Estimates, from a fitted model

Columns: ML-estimated energy gap [electron volts]; ML-estimated dielectric constant; ML-estimated Youngs modulus [GPa]; ML-estimated enthalpy of formation [eV atom⁻¹]
tetragonal NH4Cl0.4I0.6O4 (space group I41/a): 3.83 5.5 19.8 -0.34
NaInS0.91Se1.09: 2.58 14.7 62 -1.02
Ge2Te3: 1.02 19.5 28.3 -0.12
Ta5InO14: 4.23 40.9 141 -2.94
Rb2Ni1.6Mg0.4W3O12: 3.05 9.3 90 -2.14
Hg0.2Cd0.8InGaS4: 2.87 9.7 52 -0.78
Li2Hf0.31Si0.69S3: 3.26 9.3 51 -1.38
Al0.95Ga0.05As0.4Sb0.6: 1.58 11.6 85 -0.38